# Approximate values from a learned model (not calculations)

Ti10VAl3 (P6_3/mmc)
functional: ML-DFT-r2SCAN
interband ε_2 at 0.75 eV: 55

SnGe2Se3 (I222)
functional: ML-DFT-HSE06
predicted E_g (direct): 1.11 eV

CaSO3 (P2_1/c)
functional: ML-r2SCAN+rVV10 shifted to the HSE06 gap
refractive index at 589 nm: 1.76

YAu3Cl4F8 (R-3c)
functional: ML-DFT-HSE06
sub-bandgap reflectance: 0.072

K3La2YO6 (C2/m)
functional: ML-DFT-r2SCAN
predicted E_g (direct): 4.33 eV

ScSb(SO4)2 (P-3)
functional: ML-DFT-r2SCAN
density of states effective mass of holes: 8.9 mₑ

SrCaMnF6 (P312)
functional: ML-r2SCAN+U shifted to the HSE06 gap
predicted excess of the optical onset over the energy gap: 1.813 eV

Ba3AgZn3Si2 (P-62m)
functional: ML-DFT-r2SCAN
interband ε_2 at 2 eV: 19.4